A fitted model's guesses (not calculations)

When the In₀.₂₅Al₀.₁₈₇₅Ga₀.₅₆₂₅As/Ga₀.₀₆₂₅Al₀.₉₃₇₅P heterojunction, (001) orientation, at the in-plane lattice constant of MgS is calculated with ML-HSE06 + SOC (remark: this method failed a lab check), the conduction band offset ΔE_c (positive if lower in In₀.₂₅Al₀.₁₈₇₅Ga₀.₅₆₂₅As) is -0.27 eV.
When Ag₂Ni₆Cu₃La₂₁ [Immm, No. 71] is calculated with ML-r²SCAN, the predicted band-gap energy is 0.00 eV.
We ran ML-HSE06 on the Cr self-interstitial in W₂CrRb₂Se₄S₃ [P2₁2₁2₁, No. 19] (remark: further charges may be stable) and found that its (0/+1) defect level above the top of the valence band is 1.13 eV.
When V₆Ta₈Er₃Na₄K₉O₄₆ [P3̄m1, No. 164] is calculated with ML-r²SCAN+rVV10 (remark: without LO-TO splitting), the highest optical phonon frequency at Γ is 1009 cm⁻¹.
When Ti₁₅LaO₃₂ [P4̄m2, No. 115] is calculated with ML-r²SCANh, the formation energy is -3.36 eV/atom.
We ran ML-r²SCAN+rVV10 on a (102)-oriented surface of Pb₂CsBr₅ [I4/mcm, No. 140] and found that its IP is 6.47 eV.
When LiF(100) on top of Ag₂SiO₃(001) is calculated with ML-r²SCAN+rVV10 (remark: this method failed a lab check), the work of separation W_sep is 0.57 J/m^2.
When Ta₃In in contact with Al₂O₃ is calculated with ML-r²SCAN (remark: a learned potential made the glass), the unrelaxed work of separation is 1.16 J/m^2.
When a (001)-oriented surface of Li₃PO₄ [P2/c, No. 13] (from the bulk band edges) is calculated with ML-HSE06, the IP is 7.59 eV.
We ran ML-r²SCAN on Pd₂MgPr₂ [P4/mbm, No. 127] and found that its plasma frequency ω_p is 3.45 eV.
We ran ML-r²SCAN with hybrid band edges on the interface between P₀.₆Ga₀.₄O₂.₁ and GaN (remark: a learned potential made the glass; this method failed a lab check) and found that its conduction band offset ΔE_c (positive if lower in GaN) is 3.23 eV.
When a Br dopant on an O site in TiO₂ [Pbca, No. 61] is calculated with ML-HSE06 (remark: further charges may be stable), the (0/+1) defect level above the top of the valence band is 3.76 eV.
When a-Al₂O₃-MgO-SiO₂-GeO₂ (molar ratio 37:23.3:23.3:16.4) is calculated with ML-r²SCAN with HSE06's shift (remark: a learned potential made the glass; this method failed a lab check), the predicted Tauc band gap is 5.04 eV.
We ran ML-r²SCAN+rVV10 with HSE06 band edges on Au(001) deposited on CaMoO₄(001) and found that its Schottky barrier to the conduction band is 1.03 eV.
When Zn₆Rh₅Ni [Immm, No. 71] is calculated with ML-r²SCAN, the formation energy is -0.41 eV/atom.
When Fe on Zn's site in Zn2OS [P3m1] is calculated with ML-HSE06 (remark: further charges may be stable), the (0/+1) defect level above the top of the valence band is 1.18 eV.
When In3SiZr6 [P21/m] is calculated with ML-r²SCAN+rVV10, the plasma frequency ω_p is 1.90 eV.
We ran ML-r²SCAN+rVV10 on a-Ge₅₄S₂₂Si₁₃Sn₁₁ (remark: a learned potential made the glass) and found that its Young's modulus is 66 GPa.
We ran ML-r²SCAN+D3 on a-Te₄₇Ge₂₃Se₁₇As₁₃ (remark: a learned potential made the glass) and found that its formation energy is 0.03 eV/atom.
When a dilute Cu solute in Sn [I41/amd] is calculated with ML-r²SCAN, the heat of solution ΔH_sol from the pure element is 0.75 eV.
When LaCaZn₂Se₄ [I4̄2m, No. 121] is calculated with ML-r²SCAN+rVV10, the plasma frequency ω_p is 2.49 eV.
When the In₀.₁₂₅Al₀.₈₇₅As₀.₄₃₇₅P₀.₅₆₂₅/AlP heterojunction, (001) orientation, at the in-plane lattice constant of GaAs is calculated with ML-HSE06 + SOC (remark: this method failed a lab check), the conduction band offset ΔE_c (positive if lower in In₀.₁₂₅Al₀.₈₇₅As₀.₄₃₇₅P₀.₅₆₂₅) is -0.29 eV.
We ran ML-r²SCAN+rVV10 with HSE06 band edges on ZrSi₂(001) on top of GaGeTe(0001) (remark: this method failed a lab check) and found that its Schottky barrier to the conduction band is 0.32 eV.
We ran ML-r²SCAN on SnZnBaS₄ [Ama2, No. 40] and found that its effective mass (holes) is 1.32 m_e.